Q: What does ML-HSE06 with spin–orbit coupling give for the junction between GaP0.1875As0.8125 and Ge on Si0.78125Ge0.21875(001) (remark: this method failed a lab check)?
A: The conduction band offset (Ge relative to GaAs0.8125P0.1875) is -0.05 eV.